Neural-network predictions for known or invented materials (not calculations).

| Formula | Symmetry | Method | Elastic constant (C66) [GPa] |
|---|---|---|---|
| Ni(O2)F3 | P2/m | ML-r2SCAN+rVV10 | 20 |